Machine-learning estimates, not calculations

Task: estimate the ML-r²SCAN+rVV10 result for Pm-3m HfRu(110) on Cmcm ScSi(001).
Answer: W_sep 2.83 J/m2

Q: What does ML-r²SCAN+rVV10 give for a hcp Er (10-10)/PbFCl-type LaSF (001) stack (remark: this method failed a lab check: work of separation)?
A: The W_sep is 1.68 J/m2.

Q: What does ML-r²SCAN+rVV10 give for a cubic ZrB12 (100)/monoclinic Nb2Se3 (10-1) stack?
A: The W_sep is 0.94 J/m2.

Task: estimate the ML-r²SCAN+rVV10 result for R-3c LaAlO3(11-20) on F-43m SiC(110).
Answer: W_sep 3.3 J/m2

Task: estimate the ML-r²SCAN+rVV10 result for a fluorite-type NiSi2 (111)/trigonal Sc2C (0001) stack.
Answer: W_sep 3.17 J/m2

Q: What does ML-r²SCAN+rVV10 give for Fe (110) deposited on rhombohedral oxyfluoride-structured YOF (0001) (remark: this method failed a lab check: a work of adhesion's change between two substrates)?
A: The W_sep is 0.63 J/m2.

Task: estimate the ML-r²SCAN+rVV10 result for an orthorhombic BaPd (010)/hexagonal Ti (10-11) stack.
Answer: W_sep 1.93 J/m2

Q: What does ML-r²SCAN+rVV10 give for a fcc Cu (111)/orthorhombic GeF2 (101) stack (remark: this method failed a lab check: work of separation)?
A: The W_sep is 0.79 J/m2.

Task: estimate the ML-r²SCAN+rVV10 result for R-3m Ba3P2O8(0001) on C2/c Ta2O5(100).
Answer: W_sep 0.47 J/m2

Task: estimate the ML-r²SCAN+rVV10 result for a tetragonal HfH2 (101)/tetragonal Ag2BaGeS4 (100) stack (remark: this method failed a lab check: work of separation).
Answer: W_sep 0.88 J/m2

Q: What does ML-r²SCAN+rVV10 give for a hexagonal Zr5Al3C (10-11)/bcc V (110) stack?
A: The W_sep is 3.79 J/m2.

Q: What does ML-r²SCAN+rVV10 give for a cubic ZrN (100)/orthorhombic Pd3S (111) stack?
A: The W_sep is 2.8 J/m2.